ordered Sr0.5Ca0.5Se (P4/nmm), Se vacancy by ML-DD-RSH-CAM (remark: further charges may be stable) -> transition level above valence band (+1/0) 2.93 eV
amorphous Ti70Mg30 oxynitride with 56% N by ML-DFT (r2SCAN) (remark: a learned potential made the glass) -> static dielectric constant 28.2
CdAlSbS (R3m), N incorporated on the S sublattice, in the growth that favours it most by ML-r²SCAN+rVV10 with HSE06 band edges (remark: further charges may be stable) -> formation energy with Fermi level in mid gap 3.06 eV
Fe5Ni3 (Pbam), neutral Fe vacancy, Fe-rich by ML-DFT (r2SCAN) -> defect formation energy 1.62 eV
TaMo3Pd2B2 (P3m1), (01-11) surface plane by ML-DFT (r2SCAN) -> surface energy 2.49 J/m²
Ga7C (Fmm2) by ML-DFT (r2SCAN) -> plasma frequency 5.87 eV
melt-quenched amorphous Ca14P4Te82 (at.%) by ML-r²SCAN with HSE06's shift (remark: a learned potential made the glass; this method failed a lab check) -> predicted Tauc gap 0.73 eV
melt-quenched amorphous C50N22B19Si9 (ρ = 2.803 g/cm³) by ML-r²SCAN+rVV10 (remark: a learned potential made the glass) -> formation energy -0.03 eV/atom
ZnF2(100) [P42/mnm] on top of CuRhO2(01-12) [R-3m] by ML-r²SCAN+rVV10 (remark: this method failed a lab check) -> work of separation 1.20 J/m²
MgIn4N5 (I4/mmm) by ML-r²SCAN+rVV10 -> energy of formation -0.09 eV per atom
Ag3In/AlN(000-1) Schottky junction by ML-DFT (r2SCAN) -> interface energy 1.80 J/m²
Mg2GeO4 (Fddd), at 300 K by ML-r²SCAN+rVV10 -> isotopically pure lattice thermal conductivity 8.2 W/(m K)
AlAsP (25% P)/AlAsP (6.25% P), pseudomorphic on InP(001) by ML-HSE06 + spin-orbit coupling (remark: this method failed a lab check) -> electron barrier from the first layer into the second 0.10 eV
melt-quenched amorphous As11Sb21Se46S22 (at.%) by ML-r²SCAN+rVV10 (remark: a learned potential made the glass) -> formation energy -0.08 eV/atom
LuAu2ScSe4 (P21/c) by ML-DFT (r2SCAN) -> energy of formation -1.23 eV per atom
P42/mnm FeF2(001) on P63/m Ba4Ta2O9(0001) by ML-r²SCAN+rVV10 (remark: this method failed a lab check) -> work of separation 0.88 J/m²
film of Mo(110) on MgO(110) (rock salt type) by ML-r²SCAN+rVV10 with HSE06 band edges -> electron barrier 2.58 eV
Ti3Rh on amorphous ZrO2 by ML-DFT (r2SCAN) (remark: a learned potential made the glass; this method failed a lab check) -> effective work function 3.76 eV
Ba12Sc6Te2CO18 (C2) by ML-r²SCAN+rVV10 -> predicted band gap 1.36 eV
Ca3Mg4In4 (Immm), (010) surface plane by ML-DFT (r2SCAN) -> surface energy 0.77 J/m²
ordered Na0.125Rb0.875Mg0.5Cd0.5Bi (Cm) by ML-r²SCAN+rVV10 -> bulk modulus 22.2 GPa
HfO2/Pb3Ba interface by ML-DFT (r2SCAN) (remark: a learned potential made the glass) -> unrelaxed work of separation 1.45 J/m²
amorphous Si75Al19Zr6 oxynitride with 22% N by ML-r²SCAN+rVV10 (remark: a learned potential made the glass) -> formation energy -2.55 eV/atom
two-layer BiTe3 by ML-r²SCAN+rVV10 (remark: this method failed a lab check) -> work of separation 0.373 J/m²
SrPdF6 (R-3), F vacancy by ML-hybrid DFT (HSE06) (remark: further charges may be stable) -> transition level above valence band (+1/0) 1.35 eV
ordered BeSe0.75S0.25 (P-43m), S vacancy by ML-DD-RSH-CAM (remark: further charges may be stable) -> transition level above valence band (0/-1) 3.59 eV
ZnNi3N2F2 (P3m1), (10-10) surface, from the bulk band edges by ML-DFT (r2SCAN) -> ionization potential 5.11 eV
ZrZn4Ag (F-43m) by ML-DFT (r2SCAN) -> resistivity at 300 K 35.8 μΩ cm
CFeWO5 (P-1) by ML-hybrid DFT (HSE06) -> predicted band gap 2.18 eV
Pd(111) on Al-ended Ti2AlN(0001) (211 MAX structure) by ML-r²SCAN+rVV10 (remark: this method failed a lab check) -> work of separation 4.72 J/m²
amorphous Sc37Si36Y27 oxide by ML-hybrid DFT (HSE06) (remark: a learned potential made the glass) -> predicted gap with tail states 5.54 eV
Y15Zr4Sc5Ni18Pt6 (R3m) by ML-DFT (r2SCAN) -> energy of formation -0.62 eV per atom